# ML estimates for real and hypothetical materials

When PtCu₆Ag (#123) is calculated with ML-PBEsol, the bulk modulus B is 174 GPa.